Estimates, from a fitted model

For each compound: ML-estimated Debye temperature [K]; ML-estimated average atomic volume [Å³ per atom]; ML-estimated melting temperature [K]; ML-estimated shear modulus G [GPa]
IrRhS3 = 374 15.65 1531 80
PdHo4As = 209 24.8 1550 29.7
AuAs2 = 225 20.1 893 35.7
LaNi2P0.81Ge1.19 = 352 16.53 1639 55
BiAu3 = 139 19.64 911 21.7
NdNiSc3 = 230 23.3 1126 20.1
Nb2ErSe3 = 266 20.5 1879 45.9
MgSbRh = 299 19.26 1511 40.4
FeNdAsS = 305 19.71 1757 43.4
Cr4InLu = 344 16.08 1609 64
Ni4MgGe12 = 345 16.24 966 44.9
Fe0.7Co0.3Ni3 = 461 11.13 1630 85
Fe0.05Co0.95Ir = 374 12.79 1889 135
Fe0.94Mg0.06F2 = 435 12.10 1335 35.4
Pb0.9Sn0.03Se0.97Te0.1 (Fm-3m) = 168 29.2 1212 24.2
Ni0.7Ga0.3 = 387 11.61 1303 65